Properties predicted by machine learning:

According to ML-r2SCAN meta-GGA, Li2SrS2 (I-43m) has a predicted band gap of 3.67 eV.
At the ML-r2SCAN meta-GGA level, CaNi7W3 (Cmmm) shows a phonon-limited resistivity at 300 K of 38.9 μΩ cm.